Fm-3m Rb2PtCl6(111) on I4/mmm CaO2(001) was studied in ML-r²SCAN+rVV10 (remark: this method failed a lab check), where its interfacial work of separation equals 0.31 J/m².
Within ML-r²SCAN+rVV10, P-3m1 Co2AlSi2(01-11) on Pna21 MgGeN2(010) (remark: this method failed a lab check) is found to have an interfacial work of separation of 2.20 J/m².